Neural-network predictions for known or invented materials.

Calculations on melt-quenched amorphous SiSeS (atomic ratio Si:Se:S = 9:22:69) with ML-r2SCAN+rVV10 (remark: a learned potential made the glass) yield an energy of formation of -0.1 eV atom⁻¹.
With ML-DFT (PBEsol), we obtain for MnIr₄₇Ge₁₆ (manganese iridium germanide) (No. 139) a shear modulus of 133 GPa.
With ML-hybrid DFT (HSE06), we obtain for the (001) facet of GaAl₂TiTaO₉ (No. 10) (from the bulk band edges) a valence band maximum below the vacuum level of 8.7 eV.
With ML-DFT (r2SCAN), we obtain for the interface between crystalline Ru₃Pd and a-ZrO₂ (remark: a learned potential made the glass) a work per unit area to separate the interface without relaxation of 1.5 J m⁻².
Calculations on Pt (001) on a SiO₂ (100) (rutile structure) substrate with ML-r2SCAN+rVV10 with HSE06 band edges yield an n-type barrier height of 3.2 eV.
With ML-r2SCAN+rVV10 with HSE06 band edges, we obtain for Pnnm RuP2(010) on Pn-3m SiC2N4(100) a valence band offset of RuP₂ with respect to SiC₂N₄ of 1.3 eV.
Calculations on SrGa₂As₂ (strontium gallium arsenide) (No. 14) with ML-r2SCAN+rVV10 (remark: without LO-TO splitting) yield a top zone-centre optical mode of 261 cm^-1.
Calculations on Ga₀.₃₇Zn₀.₂₉In₀.₁₈Al₀.₁₆O₁.₃₅ glass with ML-r2SCAN+rVV10 (remark: a learned potential made the glass) yield a Young's modulus of elasticity of 107 GPa.
Calculations on amorphous Ta77Cu12Si11 oxide with ML-DFT (r2SCAN) (remark: a learned potential made the glass) yield a zero-frequency dielectric constant of 16.
With ML-DFT (r2SCAN), we obtain for Ra2Li17H3 (R-3m) an unscreened plasma frequency of 3.2 eV.
With an ML model of the study of a defect (r2SCAN, against HSE06's band edges), we obtain for an interstitial hydrogen atom in ZnSe (zinc selenide) (No. 216) (remark: further charges may be stable) an E_form (mid-gap Fermi level, growth conditions favoring the defect) of 2.1 eV.
With ML-DFT (PBEsol), we obtain for the Pd-Al compound Pd₃Al (No. 139) an intrinsic resistivity at 300 K of 10 micro-ohm cm.
Calculations on Zn₃Ru₈Te₁₉ (zinc ruthenium telluride) (No. 38) (temperature: 300) with ML-DFT (r2SCAN) yield a κ_L (avg., isotopically pure, 300 K, r2SCAN-BTE) of 7 W/mK.
With ML-DFT (r2SCAN), we obtain for Ni3RhCu (P21/m) an unscreened plasma frequency of 4.5 eV.
With ML-r2SCAN+rVV10, we obtain for two-layer MnCl₂ (remark: this method failed a lab check) an interfacial work of separation of 0.19 J m⁻².
With ML-DFT (r2SCAN), we obtain for melt-quenched amorphous In₃₀.₄Sn₅.₁Ga₃.₅O₆₁ (remark: a learned potential made the glass) a zero-frequency dielectric constant of 16.
With ML-r2SCAN with HSE06's shift, we obtain for melt-quenched amorphous Nb₁₃.₁Hf₁₀.₃Ge₅Si₂.₈O₆₈.₈ (remark: a learned potential made the glass; this method failed a lab check) a predicted Tauc-plot optical bandgap of 4.4 eV.
With ML-DFT (r2SCAN), we obtain for Ag3BiF6 (P21/c) a bulk modulus K of 49 GPa.
Calculations on Rh₄Li₃NaSe₂S₆ (No. 2) with ML-DFT (r2SCAN) yield a static dielectric constant ε_0 of 17.
With ML-r2SCAN+rVV10, we obtain for melt-quenched amorphous Sn₁₆.₂Ba₁₂.₈Si₈.₆O₆₂.₄ (remark: a learned potential made the glass) a Young's modulus of elasticity of 65 GPa.
Calculations on Na3Li2Cu3Cr4O12 (P-62m) with ML-r2SCAN+U yield a static dielectric constant ε_0 of 12.
With ML-r2SCAN+rVV10, we obtain for melt-quenched amorphous AsTeSe (atomic ratio As:Te:Se = 28:62:10) (remark: a learned potential made the glass) an energy of formation of 0.1 eV atom⁻¹.
With ML-r2SCAN+rVV10, we obtain for two-layer Fe₂GeI₂ (remark: this method failed a lab check) an interfacial work of separation of 0.29 J m⁻².
With ML-DFT (r2SCAN), we obtain for the La-Mg-Zn-Al compound LaMgZn₂Al (No. 119) an unscreened plasma frequency of 4.8 eV.
With ML-HSE06 on a learned potential's paths, we obtain for Vac_La migration in GaLaTeO₆ (No. 149) (ion charge: 3, path: the easiest) a migration barrier E_m of 2.7 eV.
With ML-r2SCAN with HSE06 band edges, we obtain for V on Be's site in BeTiTeO6 (P312) (in the growth that favours it most) (remark: further charges may be stable) a formation energy for E_F in the middle of the band gap of 0.0 eV.
With ML-r2SCAN+rVV10, we obtain for LiBaP (lithium barium phosphide) (No. 189) (T = 300 K) an isotopically pure κ_ph of 2.6 W/mK.
With ML-r2SCAN+rVV10 with HSE06 band edges, we obtain for BaMg₂Sb₂ (0001) covered by AuSn (0001), fit 3 (remark: this method failed a lab check) an n-type barrier height of 0.6 eV.
Calculations on the interface between Nb₃W and a-HfO₂, with 7 interfacial O atoms per nm² with ML-DFT (r2SCAN) (remark: a learned potential made the glass) yield a work per unit area to separate the interface without relaxation of 3.3 J m⁻².
Calculations on Be₈TiSi₇P₂N₁₄ (No. 82) with ML-HSE06 with spin-orbit coupling where it matters, over all directions yield a conduction-band effective mass of 0.6 m0.
Calculations on substitutional chlorine on the selenium site in BaB₂Se₆ (No. 64) with ML-DD-RSH-CAM (remark: further charges may be stable) yield an acceptor ionization energy (0/-1) of 1.3 eV.
With ML-r2SCAN+rVV10, we obtain for ZnCr₂O₄ (110) grown on Ir₂Si (100) (remark: this method failed a lab check) a separation work of 2.5 J m⁻².